# Estimates from a network trained on simulations for real and hypothetical materials

[ML-r2SCAN+rVV10] VC(110) (rock salt type)/V(110) interface (remark: this method failed a lab check): work of separation = 6.09 J/m²